Estimates, from a fitted model

ML-estimated mean atomic volume [Å³]
Pb3S0.97Se0.03I3Br, 34.5
Cs4PrAs2WO13, 19.44
Na2In3NbS10Ag4, 22.5
Sr6P17Co3.3Mn2.7, 18.57
CsEuAsSe3, 32.6
Rb4Si8SeO20, 14.87
Ni2TeClF5, 15.16
NbZn2H7O4, 9.64